LiTlNiF₆ (space group P-31c, No. 163) / ML-r²SCAN / mean electron effective mass: 0.7 electron masses
Li₂HfS₃ (space group Pbca, No. 61) / ML-r²SCAN / mean electron effective mass: 0.8 electron masses